Machine-learning estimates, not calculations

According to ML-estimated r2SCAN, mobile interstitial Cu, q = 0 in HfO2 (monoclinic) has a hopping barrier for long-range diffusion of 1.97 eV.
According to estimated r2SCAN, Lu migration by the vacancy mechanism in AlAs (space group F-43m) (zinc-blende, on Al's site, paired with a vacancy of Al, charge -3) has a migration energy of 2.17 eV.
At the estimated r2SCAN level, indium hopping via vacancies in SiC (space group P63mc) (4H, on C's site, paired with a vacancy of C, charge +3) shows a diffusion barrier of 4.72 eV.
At the estimated HSE06 level, the +1 state of the O_Ge–V_Ge complex in Ge (diamond-cubic) shows a long-range migration barrier of 1.51 eV.
According to estimated HSE06, interstitial Ta [+5] in Al2O3 (θ-phase) has a migration energy of 2.36 eV.
According to ML-predicted HSE06, Zr on the Ga site paired with a Ga vacancy carrying total charge +4 in zinc-blende GaSb has a migration barrier of 1.94 eV.
At the estimated r2SCAN level, W_i [+3] in garnet Y3Al5O12 shows a kinetic barrier to long-range diffusion of 1.47 eV.
At the ML-r2SCAN level, Au(i) carrying total charge +1 in BeO (space group P63mc) (wurtzite) shows a migration barrier of 0.77 eV.